Machine-learning estimates, not calculations

compound & method & remark & result \\
\hline
NiGe(001) on PtGe$_2$(101) & estimated r2SCAN+rVV10 & - & work per unit area to separate the interface into two free surfaces 2 J/m2 \\
As$_2$O$_5$(100) on Ba$_2$In$_2$O$_5$(100) & estimated r2SCAN+rVV10 & - & work per unit area to separate the interface into two free surfaces 2.7 J/m2 \\
Ni$_3$Sn$_4$(001) on TbTe(100) & estimated r2SCAN+rVV10 & - & work per unit area to separate the interface into two free surfaces 1.2 J/m2 \\
P-421m BaS3(101) on Fm-3m ThO2(111) & estimated r2SCAN+rVV10 & - & work per unit area to separate the interface into two free surfaces 0.6 J/m2 \\
FePt(001) on LiZnP(110) & estimated r2SCAN+rVV10 & this method failed a lab check: work of separation & work per unit area to separate the interface into two free surfaces 3 J/m2 \\
Pnma IrGe(101) on P42/mnm MgH2(110) & estimated r2SCAN+rVV10 & this method failed a lab check: work of separation & work per unit area to separate the interface into two free surfaces 1.4 J/m2 \\
Fm-3m VN(100) on P-6m2 LiPd(0001) & estimated r2SCAN+rVV10 & - & work per unit area to separate the interface into two free surfaces 1.8 J/m2 \\
LaBi(100) on LuRh$_2$(100) & estimated r2SCAN+rVV10 & - & work per unit area to separate the interface into two free surfaces 2 J/m2 \\
Cmcm ScSi(001) on Pnma FeB(001) & estimated r2SCAN+rVV10 & - & work per unit area to separate the interface into two free surfaces 2.8 J/m2 \\
Nb$_2$Se(100) on Ni$_3$S$_2$(01-12) & estimated r2SCAN+rVV10 & - & work per unit area to separate the interface into two free surfaces 2.1 J/m2 \\
I4/mmm NbPd3(101) on P42/mnm SnO2(100) & estimated r2SCAN+rVV10 & this method failed a lab check: work of separation & work per unit area to separate the interface into two free surfaces 3.5 J/m2 \\
Ti(0001)/orthorhombic perovskite-structured CaTiO$_3$(001) interface & estimated r2SCAN+rVV10 & this method failed a lab check: a work of adhesion's change between two substrates & reversible work per unit area to separate the interface into two free surfaces 2.8 J/m2 \\
Nb$_5$Ge$_3$(110) on KTaO$_3$(110) & estimated r2SCAN+rVV10 & this method failed a lab check: work of separation & work per unit area to separate the interface into two free surfaces 1.7 J/m2 \\
Cu(001) on HfSi2(101) (C49 structure) & estimated r2SCAN+rVV10 & this method has passed no lab check, and failed one on pairs that react & reversible work per unit area to separate the interface into two free surfaces 3 J/m2 \\
Pmmn Ag3Sn(100) on Pnma SrY2O4(100) & estimated r2SCAN+rVV10 & this method failed a lab check: work of separation & work per unit area to separate the interface into two free surfaces 0.7 J/m2 \\
RuAl(110)/fluorite-structured BaF$_2$(111) interface & estimated r2SCAN+rVV10 & this method failed a lab check: a work of adhesion's change between two substrates & reversible work per unit area to separate the interface into two free surfaces 0.6 J/m2 \\
TiRu(100) on AgLaOS(001) & estimated r2SCAN+rVV10 & this method failed a lab check: work of separation & work per unit area to separate the interface into two free surfaces 2.7 J/m2 \\
TaS$_3$(10-2) on PtSn(10-10) & estimated r2SCAN+rVV10 & - & work per unit area to separate the interface into two free surfaces 0.4 J/m2 \\
Sb(0001)/B-terminated aluminium diboride-structured ScB$_2$(0001) interface & estimated r2SCAN+rVV10 & this method has passed no lab check, and failed one on pairs that react & reversible work per unit area to separate the interface into two free surfaces 1.4 J/m2 \\
I4mm BaSrTi2O6(100) [perovskite (110)] on P42/mnm SnO2(100) & estimated r2SCAN+rVV10 & - & work per unit area to separate the interface into two free surfaces 1.8 J/m2 \\
MgAu(111) on Sr$_3$P$_2$O$_8$(0001) & estimated r2SCAN+rVV10 & this method failed a lab check: work of separation & work per unit area to separate the interface into two free surfaces 0.7 J/m2 \\
K$_2$PtS$_2$(001) on SrCaSn(100) & estimated r2SCAN+rVV10 & - & work per unit area to separate the interface into two free surfaces 0.7 J/m2 \\
Ru$_2$B$_3$(10-10) on HfSiO$_4$(100) & estimated r2SCAN+rVV10 & this method failed a lab check: work of separation & work per unit area to separate the interface into two free surfaces 1 J/m2 \\
Dy(10-10) on RbTmS$_2$(0001) & estimated r2SCAN+rVV10 & this method failed a lab check: work of separation & work per unit area to separate the interface into two free surfaces 1 J/m2 \\